Surrogate-model predictions

Compound & Symmetry & Case & Method & Result \\
\hline
wurtzite ZnO & P63mc & I_O-Mg_Zn complex & estimated HSE06 & binding energy for I_O(+2) + Mg_Zn(0) → I_O–Mg_Zn(+2) 0.05 eV \\
bixbyite Y2O3 & - & vacancy of O next to interstitial Mn & surrogate HSE06 & binding energy (positive if they attract) (v_O(+2) + Mn_i(+4) → v_O–Mn_i(+6)) -2.12 eV \\
cubic BAs & F-43m & Lu on B's site next to a vacancy of B & estimated HSE06 & binding energy of the +1 complex 1.07 eV \\
sinoite (Si2N2O) & - & single Be interstitial as a nearest neighbour of a single F atom replacing N & surrogate HSE06 & complex binding energy with E_F at the conduction band's bottom 1.16 eV \\
wurtzite AlN & - & complex of Ca in place of one Al atom and Sc on the Al site & ML-predicted HSE06 & neutral-state association energy 0.01 eV \\
zinc-blende InP & - & Cl_P-Cu_i pair & ML-estimated HSE06 & binding energy with the Fermi level at the conduction band's bottom 0.29 eV \\
zinc-blende SiGe & - & O_Ge-O_i complex, an ordered alloy & surrogate HSE06 & E_B (neutral) 1.27 eV \\
C & Fd-3m & Mn_C substitution paired with an O_C substitution & surrogate HSE06 & binding energy (positive if they attract) (Mn_C(0) + O_C(-1) → Mn_C–O_C(-1)) 5.45 eV \\